ML estimates for materials that may not exist (not simulated directly).

We ran ML-r2SCAN+U on a learned potential's paths on Va_Ti migration in Sr₃Ti₂VO₈ [No. 164] (ion charge: 2, path: the easiest) and found that its migration barrier is 2.28 eV.
We ran ML-r2SCAN with HSE06's shift on a-Te-S-Ge (30 at.% S and 24 at.% Ge, balance Te) (remark: a learned potential made the glass; this method failed a lab check) and found that its estimated Tauc gap is 0.87 eV.
When Cs₄SiSn₂GeSe₂ [No. 2] is calculated with ML-DFT-r2SCAN, the electronic permittivity by r2SCAN is 5.58.
We ran ML-DFT-r2SCAN on Mn₂Co₄B₂AsP₂ [No. 62] and found that its energy of formation is -0.38 eV/atom.
When 2L-LiAlP₂Se₆ is calculated with ML-r2SCAN+rVV10 (remark: this method failed a lab check), the work of separation is 0.239 J/m².
We ran ML-r2SCAN+rVV10 on Cu3Au(111) on La2SiO5(−101) (X1 oxyorthosilicate structure) (remark: this method failed a lab check) and found that its work of separation is 0.89 J/m².
When a Mn substitutional on Th (Mn_Th) in Ca₆ThO₈ [No. 225] is calculated with ML-DFT-HSE06 (remark: further charges may be stable), the transition level above valence band (+1/0) is 0.93 eV.
When zircon-type ThGeO₄ is calculated with ML-DFT-r2SCAN (remark: without LO-TO splitting), the top optical phonon is 832 cm-1.
We ran ML-DFT-r2SCAN on a (0 1 0) slab of Rb₂Au₅Zn₃ [No. 72] and found that its work function is 3.19 eV.
When amorphous Si67Sr16V17 oxynitride with 15% N is calculated with ML-DFT-r2SCAN (remark: a learned potential made the glass), the formation energy is -2.65 eV/atom.
When Pnma SrZrO3(001) on Fm-3m CeO2(110) is calculated with ML-r2SCAN+rVV10 with HSE06 band edges, the valence offset (film less substrate) is -0.19 eV.
We ran ML-r2SCAN+rVV10 on a-MgAlHfON (22.6 at.% Mg, 17.8 at.% Al, 7.7 at.% Hf, 25.9 at.% O and 25.9 at.% N) (remark: a learned potential made the glass) and found that its Young's modulus is 152 GPa.
We ran ML-r2SCAN+rVV10 on amorphous tin tungsten indium oxide (W/(Sn+W+In) = 0.32, In/(Sn+W+In) = 0.27) (remark: a learned potential made the glass) and found that its density is 6.61 g/cm³.
When Ba₃CdGeTe₆P₄ [No. 122] is calculated with ML-DFT-r2SCAN (remark: without LO-TO splitting), the top optical phonon is 413 cm-1.
We ran ML-DFT-r2SCAN on Ca2SnO4 [Pbam] and found that its hole mass is 3.15 m_e.
We ran ML-DD-RSH-CAM on a missing O atom (v_O) in SrWO₄ [No. 88] (remark: further charges may be stable) and found that its transition level above valence band (+1/0) is 4.59 eV.